# A fitted model's guesses for possibly hypothetical materials

[an ML model of a dielectric-dependent hybrid + spin-orbit coupling] β-Al0.25In0.5Ga1.25O3/β-AlGaO3 on β-Al0.25Ga1.75O3(010) (remark: this method failed a lab check): VBO (β-Al0.25In0.5Ga1.25O3 − β-AlGaO3) = 0.18 eV
[an ML model of a dielectric-dependent hybrid + spin-orbit coupling] La0.5Y0.5Ga0.5Lu0.5O3/KNbO3 heterojunction, coherently strained to (001)-oriented SrTiO3 (remark: this method failed a lab check): VBO (La0.5Y0.5Ga0.5Lu0.5O3 − KNbO3) = 0.24 eV
[an ML model of a dielectric-dependent hybrid + spin-orbit coupling] Ba0.5Ca0.5Zr0.25Sn0.75O3/PbZrxTi1−xO3 (x = 0.5) heterojunction, coherently strained to (001)-oriented BaHf0.75Ge0.25O3 (remark: this method failed a lab check): VBO (Ba0.5Ca0.5Zr0.25Sn0.75O3 − PbZr0.5Ti0.5O3) = -1.51 eV
[an ML model of a dielectric-dependent hybrid + spin-orbit coupling] CaTiO3/BiInxY1−xO3 (x = 0.5) heterojunction, coherently strained to (001)-oriented Ba0.5Sr0.5ZrO3 (remark: this method failed a lab check): VBO (CaTiO3 − BiIn0.5Y0.5O3) = -0.49 eV
[an ML model of a dielectric-dependent hybrid + spin-orbit coupling] β-Al0.25In0.5Ga1.25O3/β-Al0.75Ga1.25O3 on β-Al0.75In0.25GaO3(001) (remark: this method failed a lab check): VBO (β-Al0.25In0.5Ga1.25O3 − β-Al0.75Ga1.25O3) = 0.24 eV
[an ML model of a dielectric-dependent hybrid + spin-orbit coupling] NaTaxSb1−xO3 (x = 0.25)/LaAlxSc1−xO3 (x = 0.25) heterojunction, coherently strained to (001)-oriented GdScO3 (remark: this method failed a lab check): VBO (NaTa0.25Sb0.75O3 − LaAl0.25Sc0.75O3) = -0.63 eV
[an ML model of a dielectric-dependent hybrid + spin-orbit coupling] NaTaxSb1−xO3 (x = 0.5)/KTaO3 heterojunction, coherently strained to (001)-oriented LaAlO3 (remark: this method failed a lab check): VBO (NaTa0.5Sb0.5O3 − KTaO3) = -0.55 eV
[an ML model of a dielectric-dependent hybrid + spin-orbit coupling] β-Al0.5In0.5GaO3/β-Ga2O3 on β-Al0.75In0.25GaO3(−201) (remark: this method failed a lab check): VBO (β-Al0.5In0.5GaO3 − β-Ga2O3) = 0.41 eV
[an ML model of a dielectric-dependent hybrid + spin-orbit coupling] PbSnO3/SrxPb1−xZrO3 (x = 0.5) heterojunction, coherently strained to (001)-oriented SrZr0.75Sn0.25O3 (remark: this method failed a lab check): VBO (PbSnO3 − Sr0.5Pb0.5ZrO3) = -0.32 eV
[an ML model of a dielectric-dependent hybrid + spin-orbit coupling] Ba0.5Sr0.5Zr0.5Sn0.5O3/Ba0.5Pb0.5Zr0.5Hf0.5O3 on Ba0.5Pb0.5Zr0.5Hf0.5O3(001) (remark: this method failed a lab check): VBO (Ba0.5Sr0.5Zr0.5Sn0.5O3 − Ba0.5Pb0.5Zr0.5Hf0.5O3) = -0.91 eV
[an ML model of a dielectric-dependent hybrid + spin-orbit coupling] PbTiO3/KSbO3 heterojunction, coherently strained to (001)-oriented KTaO3 (remark: this method failed a lab check): VBO (PbTiO3 − KSbO3) = 1.41 eV
[an ML model of a dielectric-dependent hybrid + spin-orbit coupling] β-AlGaO3/β-(AlxIn1−x)2O3 (x = 0.75) heterojunction, coherently strained to (−201)-oriented β-AlGaO3 (remark: this method failed a lab check): VBO (β-AlGaO3 − β-Al1.5In0.5O3) = -0.24 eV
[an ML model of a dielectric-dependent hybrid + spin-orbit coupling] BaHfxGe1−xO3 (x = 0.5)/Ba0.5Pb0.5Sn0.5Ti0.5O3 heterojunction, coherently strained to (001)-oriented BaTiO3 (remark: this method failed a lab check): VBO (BaHf0.5Ge0.5O3 − Ba0.5Pb0.5Sn0.5Ti0.5O3) = -0.74 eV
[an ML model of a dielectric-dependent hybrid + spin-orbit coupling] LaxY1−xScO3 (x = 0.5)/SrZrxSn1−xO3 (x = 0.5) heterojunction, coherently strained to (001)-oriented SrSnO3 (remark: this method failed a lab check): VBO (La0.5Y0.5ScO3 − SrZr0.5Sn0.5O3) = 0.70 eV
[an ML model of a dielectric-dependent hybrid + spin-orbit coupling] β-Al0.25In0.25Ga1.5O3/β-(AlxGa1−x)2O3 (x = 0.625) heterojunction, coherently strained to (−201)-oriented β-Ga2O3 (remark: this method failed a lab check): VBO (β-Al0.25In0.25Ga1.5O3 − β-Al1.25Ga0.75O3) = 0.40 eV
[an ML model of a dielectric-dependent hybrid + spin-orbit coupling] β-Al0.5Ga1.5O3/β-Al0.5In0.5GaO3 on β-Ga2O3(−201) (remark: this method failed a lab check): VBO (β-Al0.5Ga1.5O3 − β-Al0.5In0.5GaO3) = -0.42 eV
[an ML model of a dielectric-dependent hybrid + spin-orbit coupling] La0.5Y0.5Al0.25Sc0.75O3/K0.5Na0.5NbO3 on PbSn0.5Ti0.5O3(001) (remark: this method failed a lab check): VBO (La0.5Y0.5Al0.25Sc0.75O3 − K0.5Na0.5NbO3) = -0.16 eV
[an ML model of a dielectric-dependent hybrid + spin-orbit coupling] β-AlxIn1−xGaO3 (x = 0.5)/β-(AlxGa1−x)2O3 (x = 0.25) heterojunction, coherently strained to (−201)-oriented β-In0.25Ga1.75O3 (remark: this method failed a lab check): VBO (β-Al0.5In0.5GaO3 − β-Al0.5Ga1.5O3) = 0.29 eV
[an ML model of a dielectric-dependent hybrid + spin-orbit coupling] β-Al0.75Ga1.25O3/β-Al1.5In0.25Ga0.25O3 on β-Al1.5In0.5O3(001) (remark: this method failed a lab check): VBO (β-Al0.75Ga1.25O3 − β-Al1.5In0.25Ga0.25O3) = 0.25 eV
[an ML model of a dielectric-dependent hybrid + spin-orbit coupling] Ba0.5Pb0.5Sn0.75Ti0.25O3/BiScO3 heterojunction, coherently strained to (001)-oriented BiScO3 (remark: this method failed a lab check): VBO (Ba0.5Pb0.5Sn0.75Ti0.25O3 − BiScO3) = -0.58 eV
[an ML model of a dielectric-dependent hybrid + spin-orbit coupling] SrxCa1−xSnO3 (x = 0.5)/BaTiO3 heterojunction, coherently strained to (001)-oriented K0.5Ag0.5TaO3 (remark: this method failed a lab check): VBO (Sr0.5Ca0.5SnO3 − BaTiO3) = -1.08 eV
[an ML model of a dielectric-dependent hybrid + spin-orbit coupling] AgNbO3/AgTaO3 heterojunction, coherently strained to (001)-oriented K0.5Ag0.5Nb0.75Sb0.25O3 (remark: this method failed a lab check): VBO (AgNbO3 − AgTaO3) = 0.23 eV
[an ML model of a dielectric-dependent hybrid + spin-orbit coupling] YScO3/BaxSr1−xHfO3 (x = 0.5) heterojunction, coherently strained to (001)-oriented La0.5Bi0.5Ga0.25Sc0.75O3 (remark: this method failed a lab check): VBO (YScO3 − Ba0.5Sr0.5HfO3) = 0.57 eV
[an ML model of a dielectric-dependent hybrid + spin-orbit coupling] SrZrxSn1−xO3 (x = 0.25)/CaSnO3 heterojunction, coherently strained to (001)-oriented PbSn0.5Ti0.5O3 (remark: this method failed a lab check): VBO (SrZr0.25Sn0.75O3 − CaSnO3) = 0.09 eV